As for GeSe0.2S0.8, its ML-estimated band gap energy is 1.37 electronvolts. The tabulated ML-estimated band gap of RbAs4BrO6 (#191) is 3.65 eV. Students should remember that LaAs0.8P0.2O4 has an ML-estimated band gap energy of 5.05 eV. Reminder to self: ML-estimated band gap of In3As2.3P0.7 = 0.71 eV.